Output of a DFT surrogate

crystal & space group & theory & remark & result \\
\hline
ZnSO$_{3}$(0001) & P6$_{3}$22 & ML-r2SCAN+rVV10 & - & valence band maximum below the vacuum level 6.37 eV \\
Cd$_{x}$Zn$_{1-x}$O (x = 0.0625)–Al$_{x}$Ga$_{1-x}$N (x = 0.3125) heterointerface on In$_{0.25}$Ga$_{0.75}$N(0001) & - & ML-HSE06+SOC & this method failed a lab check & conduction band offset E$_{c}$(Al$_{0.3125}$Ga$_{0.6875}$N) − E$_{c}$(Cd$_{0.0625}$Zn$_{0.9375}$O) 0.74 eV \\